A fitted model's guesses (not simulated directly).

[ML-r²SCAN+D3] Se-Ga-As glass (33 at.% Ga and 10 at.% As, balance Se) (remark: a learned potential made the glass): estimated band gap excluding tail states = 1.9 eV
[ML-r²SCAN+rVV10] Hf-Ta-O glass (cation ratio Hf:Ta = 80:20) (remark: a learned potential made the glass): modulus of elasticity = 141 GPa